To the reader: each result here is what a machine-learned model estimates the named functional would give, not a calculation or measurement. Some random noise has been added.

Here the neutral-pair binding energy (positive when the pair is more stable than its separate neutral parts) for Fe on the Si sublattice and a single Pd atom replacing Si on neighbouring sites in SiGe is given by estimated HSE06 as about 0.48 eV.
The estimated HSE06 number for the complex binding energy (sum of the two neutral formation energies minus that of the neutral pair) of Ag at an interstitial site paired with the Se-on-As substitution at nearest-neighbour distance in GaAs (F-43m) is 0.1 eV.
This section concerns the Li-on-Zr substitution immediately neighbouring Re occupying one Hf site in Hf0.5Zr0.5O2 in hafnia's polar orthorhombic form, with Hf and Zr in alternate (001) planes, whose binding energy (separated minus paired, all defects neutral) in estimated HSE06 is 2.6 eV.
When an interstitial Zr atom in the interfacial region of Pb/Ge(001) (remark: an idealized interface) is treated with estimated r2SCAN, the interfacial segregation energy (energy at the preferred interface site, taking the semiconductor interior as zero) is -2.0 eV.
Question: For In(101) on Al-ended Ti2AlN(0001) (211 MAX structure) with Mg at a coverage of 1 ML trapped beneath the film (remark: not checked against measurements), what is the relaxed separation work in estimated r2SCAN? Answer: 1.2 J/m².
The table lists the estimated HSE06 binding energy (cost of moving the two defects far apart, all species neutral) for the first-neighbour pair formed by C occupying one Si site and the Y-on-Si substitution in Si as 1.72 eV.
Density functional theory with estimated HSE06 puts the pair binding energy for Li occupying one Ga site as a nearest neighbour of Be at a site normally held by Ga in InGaAs2 (P-4m2) (remark: all defects neutral) at 0.2 eV.
According to estimated HSE06, the pair dissociation energy (energy needed to split the neutral pair into isolated neutral defects) for a pair of adjacent defects in silicon comprising Nb at an interstitial site and F at a site normally held by Si equals 2.5 eV.
Estimated r2SCAN bulk-to-interface transfer energy (dopant energy at the best interface site minus that in the semiconductor) for an interstitial vanadium atom at the amorphous SiO2/Si(001) interface (remark: an idealized interface; a learned potential made the glass): 0.0 eV.
